Learned estimates of DFT results for possibly hypothetical materials

Formula  Symmetry  Case  Method  Remark  Result
Ag8Ge4MgS16Sr3  No. 146  -  ML-r2SCAN  -  low-frequency dielectric constant 12.8
rhombohedral LaCuO2(01-12)/monoclinic SrGeO3(10-1) heterojunction  -  -  ML-r2SCAN+rVV10 with HSE06 band edges  -  valence band offset (LaCuO2 relative to SrGeO3) 2.45 eV
Ba2In2Se5Sr2Te2  No. 164  -  ML-HSEsol  -  low-frequency dielectric constant 10.4
amorphous Si-doped TiO2 (14 cation % Si)  -  -  ML-r2SCAN+rVV10  a learned potential made the glass  Young's modulus 111 GPa
O8Sr2Zr3  No. 12  Na atom occupying a Sr lattice site, optimal growth conditions for forming the defect  ML-r2SCAN with HSE06 band edges  further charges may be stable  formation energy with the Fermi level at midgap 0.28 eV
single-layer α-In2Se3 (tetrahedral In down)/Pb(100)  -  -  ML-r2SCAN+rVV10  -  Wad (unrelaxed) 0.28 J/m2
amorphous S-As-Se-Ga (28 at.% As, 14 at.% Se and 9 at.% Ga, balance S)  -  -  an ML model of a learned potential  -  ρ 3.35 g/cm³
crystalline W3Ag/a-HfSiO4 interface, with 7 O/nm² at the interface  -  -  ML-r2SCAN  a learned potential made the glass; this method failed a lab check  effective workfunction Φ_eff 4.98 eV
AlSb/Hg0.1875Cd0.8125Se heterostructure, pseudomorphic on InP(110)  -  -  ML-HSE06 + SOC  this method failed a lab check  valence band offset (AlSb relative to Hg0.1875Cd0.8125Se) 1.12 eV
Ca2MgV2O8·2H2O  No. 2  -  ML-r2SCANh  -  formation energy from the elements -2.44 eV/atom
monolayer Sb2Te3 on CoSi2(111)  -  -  ML-r2SCAN+rVV10  -  Wad (unrelaxed) 0.66 J/m2
Cs3Rb2NaBr6  C2/m  -  ML-r2SCAN+rVV10, without spin-orbit coupling, averaged at 300 K, over all directions  -  avg. mh* 4.5 mₑ
Al4Mo2Sc  No. 139  (103) surface  ML-r2SCAN  -  CO adsorption energy (r2SCAN) -2.43 eV
F6MoNi  No. 148  -  ML-r2SCAN+rVV10  -  estimated electronic band gap 0.68 eV
amorphous SiO2/HfO2 with an oxide layer of 75% Yb and 25% Al  -  -  ML-r2SCAN  a learned potential made the glass; this method failed a lab check; the HfO2 is largely crystalline  threshold voltage shift -0.186 V
InMgRe  No. 74  (011) surface  ML-RPBE  -  H adsorption energy (RPBE) -0.47 eV
amorphous Si46Sb33Se21  -  -  ML-r2SCAN+rVV10  a learned potential made the glass  energy of formation 0.04 eV/atom
Ag2Cr2Se6Ti  No. 162  -  ML-HSE06  -  estimated electronic band gap 0.84 eV
Bi2In2PtS2  No. 164  -  ML-r2SCAN+rVV10  -  Drude plasma frequency 3.18 eV
Na2InAlSi4  Cc  -  ML-r2SCAN+rVV10  -  formation energy from the elements -0.06 eV/atom
B2CoO6Pt  No. 14  -  ML-r2SCAN+U and HSE06  -  low-frequency dielectric constant 8.6
Hf2O6Ti  No. 9  -  ML-GW (G0W0@r2SCAN)  -  estimated electronic band gap 5.28 eV
NdSiTe  No. 129  -  ML-r2SCAN+rVV10  -  incompressibility 62 GPa
Lu2Cd4Te6S  P-43n  -  ML-r2SCAN and r2SCAN+rVV10  -  low-frequency dielectric constant 11.8
ScGa–Ga2AsSb(110) interface  -  -  ML-r2SCAN  -  interfacial energy σ 0.00 J/m2
AlAs0.8125P0.1875/In0.0625Al0.9375As heterostructure, pseudomorphic on InP(110)  -  -  ML-HSE06 + SOC  this method failed a lab check  conduction band offset (In0.0625Al0.9375As relative to AlAs0.8125P0.1875) 0.17 eV
germanium carbide (GeC)  No. 216  -  ML-HSE06, on the structure from r2SCANh  -  electronic contribution to the relative permittivity at the HSE06 level 7.02
Li2MnSe4Sn  No. 82  Mn-on-Se antisite defect, optimal growth conditions for forming the defect  ML-r2SCAN+rVV10 with HSE06 band edges  further charges may be stable  formation energy with the Fermi level at midgap 2.65 eV
BiCaGe5  No. 154  -  ML-r2SCAN  -  Drude plasma frequency 3.00 eV
MnNa2S2  No. 72  (110) surface, from the bulk band edges  ML-r2SCAN+rVV10  -  ionization potential (IP) 3.25 eV
InBa on amorphous HfO2  -  -  ML-r2SCAN  a learned potential made the glass; this method failed a lab check  effective workfunction Φ_eff 3.26 eV
AgAsLi2  No. 62  H at an interstitial site  ML-r2SCAN+rVV10 with HSE06 band edges  further charges may be stable  charge-state transition level (+1/0) referenced to the VBM 0.22 eV